These calculated values have been blurred a little, so none is exact

approximate HSE run on monoclinic hafnia [P2_1/c], tantalum–carbon defect pair (Ta_Hf–C_O) finished: ε(2+/−) − Ev = 2.91 eV
approximate HSE run on 3C-silicon carbide [F-43m], chlorine dopant on a carbon site finished: ε(2+/+) − Ev = 1.43 eV